| Compound | Symmetry | Functional | Hole density-of-states effective mass [m_0] |
|---|---|---|---|
| monoclinic zinc aluminum bromide (ZnAl2Br8) | C2/m | ML-r2SCAN+rVV10 | 6.1 |
| orthorhombic Ba6Sr2P4At3Br | Pmna | ML-r2SCAN+rVV10 | 4.0 |
| Rb3TeAsAu2Se2 | P2 | ML-r2SCAN+rVV10 | 2.55 |
| Ca2Gd2NiMnO8 | Cm | ML-r2SCAN+U | 1.74 |
| orthorhombic strontium lanthanum vanadium oxide (SrLaV3O11) | Cmcm | ML-DFT-r2SCAN | 7.0 |
| triclinic potassium iridium sulfide (K4IrS4) | P-1 | ML-r2SCAN+rVV10 | 8.4 |
| orthorhombic sodium molybdenum oxide (Na2Mo4O13) | Pmma | ML-r2SCAN+U | 5.3 |
| orthorhombic ordered Mg0.5Cd0.5S | Pmc21 | ML-r2SCAN+rVV10 | 2.34 |
| Rb5SnF4 | I-4 | ML-DFT-r2SCAN | 5.6 |
| PuSe10O2N2H10Br4 | P-1 | ML-r2SCAN+rVV10 | 4.9 |
| tetragonal rubidium barium zirconium fluoride (RbBa2Zr2F11) | I4/mmm | ML-r2SCAN+U | 12.3 |
| trigonal potassium sodium thorium fluoride (KNaThF6) | P-3 | ML-DFT-r2SCAN | 20.9 |
| monoclinic SrS4O13 | C2/c | ML-DFT-r2SCAN | 16.1 |
| orthorhombic cesium sodium titanium fluoride (CsNaTiF6) | Cmmm | ML-DFT-r2SCAN | 16.7 |
| KMgHfCl6 | P-31c | ML-r2SCAN+U+rVV10 | 11.8 |
| monoclinic cesium silver lithium telluride (CsAg2LiTe2) | C2/m | ML-r2SCAN+rVV10 | 1.13 |
| rhombohedral scandium rhodium oxide (Sc3RhO6) | R-3 | ML-DFT-r2SCAN | 8.8 |
| monoclinic CsNaFe2CoAgBr12 | C2/c | ML-r2SCAN+U+rVV10 | 4.3 |
| CsCuSe4 | P212121 | ML-DFT-r2SCAN | 5.9 |
| monoclinic Rb3Ca(ZrO4)2 | C2/m | ML-DFT-r2SCAN | 5.9 |
| K2SrF4 | P4/mmm | ML-r2SCAN+rVV10 | 12.7 |
| Ca2Ag2BiP | P21/c | ML-r2SCAN+rVV10 | 0.383 |
| trigonal SrBr2·6H2O | P321 | ML-r2SCAN+rVV10 | 6.0 |
| tetragonal cesium tin phosphide (Cs2SnP2) | I4/m | ML-r2SCAN+rVV10 | 2.67 |